| Formula | System | Theory | VBM depth below vacuum [eV] |
|---|---|---|---|
| emplectite BiCuS2(001) | from the bulk band edges | ML-hybrid DFT (HSE06) | 5.89 |